NaCoNi (space group Cmcm); ML-r2SCAN; largest atomic moment 1.85 μB
Ca4 Ge5 H1 O21 V1 (space group C2/c); ML-r2SCAN; hole polaron binding 383 meV
Cr1 Fe1 O8 Rb4 (space group Pmn2_1); ML-r2SCAN+U shifted to the HSE06 gap; refractive index at long wavelengths 1.80
SmRh3S6 (space group P21/m), at 300 K; ML-r2SCAN; lattice thermal conductivity (c) 5.2 W/(m K)
Ba1 Mn1 O1 S1 (space group Cmc2_1); ML-r2SCAN; universal anisotropy index 0.41
film of hexagonal CaP(10-10) on monoclinic Fe2O3(100); ML-r2SCAN+rVV10; shortest distance across 2.23 Å
Ga3Ba2Mg9 (space group Immm); ML-r2SCAN; interband ε2 (0.75 eV) 48.4
O8 P2 Si3 (space group P2_1/c); ML-r2SCAN; minimum lattice thermal conductivity 0.90 W/(m K)
Cu3 La9 S18 Y2 (space group P-1); ML-r2SCAN+rVV10; estimated gap slope with log volume 1.28 eV
Sr6Mn6Zn3Sn2C5 (space group Pmm2); ML-r2SCAN; elastic constant (C12) 26 GPa
Ta3(AgO4)F3 (space group P1); ML-r2SCAN; hydrostatic bulk modulus 117 GPa
Co4NiIr3 (space group C2/m); ML-r2SCAN; Debye temperature 396 K